Estimated by a model fitted to DFT

One P atom in place of a host O atom paired with Si substituting for La at nearest-neighbour distance in hexagonal La2O3 was studied in ML-HSE06, where its energy gain upon P_O(+5) + Si_La(+1) → P_O–Si_La(+6) equals 1.39 eV.
A chlorine atom at an interstitial site beside arsenic at a nitrogen site in wurtzite GaN was studied in ML-HSE06, where its fixed-charge binding energy for As_N(0) + Cl_i(-1) → As_N–Cl_i(-1) equals 0.25 eV.
A V_Al vacancy next to a Li_i interstitial in α-Al2O3 was studied in ML-estimated HSE06, where its binding energy of the complex formed via v_Al(-2) + Li_i(+1) → v_Al–Li_i(-1) equals 2.62 eV.
Carbon at an oxygen site paired with substitutional sodium on the zirconium sublattice in monoclinic ZrO2 was studied in ML-HSE06, where its binding energy (positive if they attract) (C_O(-2) + Na_Zr(-3) → C_O–Na_Zr(-5)) equals -1.84 eV.
Within ML-HSE06, a vacant germanium site paired with interstitial chromium in tetragonal GeO2 is found to have a binding energy (positive if they attract) (between neutral defects) of 8.25 eV.
Within ML-predicted HSE06, Fe at an interstitial site as a nearest neighbour of an empty O lattice site in rutile SnO2 [P42/mnm] is found to have a reaction energy gain for v_O(0) + Fe_i(0) → v_O–Fe_i(0) of 0.85 eV.
Within estimated HSE06, Na occupying one Ga site adjacent to a single Sb vacancy in zinc-blende GaSb is found to have a complex binding energy for total charge -1 of 1.37 eV.
The first-neighbour pair formed by one P atom in place of a host Hf atom and a vacancy left by a missing O atom in monoclinic HfO2 was studied in estimated HSE06, where its energy gain upon P_Hf(-3) + v_O(0) → P_Hf–v_O(-3) equals 1.57 eV.
Within ML-estimated HSE06, the I_As-Mn_Al complex in zinc-blende AlAs [F-43m] is found to have an energy lowering upon pairing, I_As(+2) + Mn_Al(-1) + e⁻ → I_As–Mn_Al(0) of 1.22 eV.
Substitutional boron on the gallium sublattice paired with substitutional tin on the gallium sublattice in beta-Ga2O3 was studied in ML-predicted HSE06, where its binding energy for E_F pinned at the conduction band's bottom equals 0.14 eV.
A complex of a Sn atom occupying a Zn site and Ta at a Ga site in crystalline InGaZnO4, with Ga and Zn ordered in rows was studied in ML-estimated HSE06, where its binding energy (positive if they attract) (Fermi level at the valence band's top) equals -1.1 eV.
A nearest-neighbor pair of a Se_O substitution and a beryllium atom occupying an indium site in bixbyite In2O3 was studied in ML-HSE06, where its binding energy (attraction positive) for Be_In(-1) + Se_O(+2) → Be_In–Se_O(+1) equals 2.25 eV.
Re on Si's site next to interstitial F in α-quartz SiO2 was studied in surrogate HSE06, where its energy released by the reaction Re_Si(-1) + F_i(-1) → Re_Si–F_i(-2) equals -0.24 eV.
Within ML-HSE06, Te at a Si site next to substitutional Ti on the Si sublattice in silicon is found to have a complex binding energy, Te_Si(+1) + Ti_Si(0) → Te_Si–Ti_Si(+1) of 0.57 eV.
The Al_Zr-Mn_Hf complex in HfZrO4 [Pc] (an ordered alloy) was studied in ML-predicted HSE06, where its binding energy with pair and constituents neutral equals 0.59 eV.
F in place of one Se atom next to a H interstitial in 2H-WSe2 [P63/mmc] was studied in estimated HSE06, where its binding energy (positive if they attract) (F_Se(-1) + H_i(0) → F_Se–H_i(-1)) equals 0.99 eV.
One Bi atom in place of a host Ge atom next to Te occupying one Ge site in diamond-cubic Ge was studied in ML-HSE06, where its pair binding energy at total charge +3 equals -0.69 eV.
Within ML-estimated HSE06, substitutional Mg on the C site and one Be atom in place of a host Si atom side by side in 4H-SiC [P63mc] is found to have a pair binding energy (Be_Si(-1) + Mg_C(+2) → Be_Si–Mg_C(+1)) of 3.36 eV.
Within ML-predicted HSE06, a complex of substitutional Be on the Ge sublattice and a F_i interstitial in zinc-blende SiGe [F-43m] (an ordered alloy) is found to have a binding energy (positive if they attract) (Be_Ge(-2) + F_i(+1) → Be_Ge–F_i(-1)) of 1.48 eV.
The 1NN complex of the Li-on-La substitution with the Lu_Al substitutional defect in rhombohedral LaAlO3 was studied in ML-estimated HSE06, where its fixed-charge binding energy for Li_La(0) + Lu_Al(0) → Li_La–Lu_Al(0) equals 1.15 eV.
A complex of Ca substituting for Al and substitutional Sn on the Al sublattice in wurtzite AlN [P63mc] was studied in ML-HSE06, where its energy released by the reaction Ca_Al(0) + Sn_Al(+1) → Ca_Al–Sn_Al(+1) equals 0.16 eV.
Within ML-estimated HSE06, a complex of substitutional N on the C sublattice and an extra, interstitial Fe atom in diamond is found to have a pair binding energy at total charge +1 of 2.27 eV.
Within surrogate HSE06, the Cl_N-Ti_Si pair in sinoite (Si2N2O) is found to have an association energy for Cl_N(+1) + Ti_Si(0) → Cl_N–Ti_Si(+1) of 1.85 eV.
A complex of carbon on the oxygen site and zinc at an yttrium site in bixbyite Y2O3 was studied in ML-HSE06, where its pair binding energy (C_O(+2) + Zn_Y(-1) → C_O–Zn_Y(+1)) equals 2.64 eV.
The nearest-neighbour configuration of a single F atom replacing O and one Ta atom in place of a host Hf atom in HfSiO4 [I41/amd] was studied in ML-HSE06, where its binding energy (positive if they attract) (F_O(-1) + Ta_Hf(-3) → F_O–Ta_Hf(-4)) equals 0.11 eV.
Within estimated HSE06, an extra, interstitial H atom beside a F_S substitution in tungstenite (WS2) [P63/mmc] is found to have a binding energy of the complex formed via F_S(0) + H_i(-1) → F_S–H_i(-1) of 1.16 eV.
Within surrogate HSE06, the 1NN complex of interstitial Li with O at a site normally held by F in fluorite CaF2 is found to have a binding energy (positive if they attract) (O_F(0) + Li_i(+1) → O_F–Li_i(+1)) of 0.22 eV.
A complex of O at a P site and Te replacing a P atom in zinc-blende InP [F-43m] was studied in ML-estimated HSE06, where its defect-pair binding energy for O_P(0) + Te_P(+1) → O_P–Te_P(+1) equals 0.19 eV.
Within estimated HSE06, a nearest-neighbor pair of N substituting for B and La at a B site in h-BN is found to have a binding energy of the pair in charge state -2 of 2.26 eV.
P on Be's site next to Zn on Be's site in wurtzite BeO was studied in ML-HSE06, where its pair binding energy at total charge -1 equals 0.58 eV.
Al on Si's site next to Sr on Si's site in β-Si3N4 was studied in estimated HSE06, where its neutral complex dissociation energy equals 0.93 eV.
The Nb-on-Mo substitution adjacent to Mg at a site normally held by Mo in 2H-MoS2 [P63/mmc] was studied in ML-HSE06, where its binding energy at E_F = the conduction band's bottom equals -1.3 eV.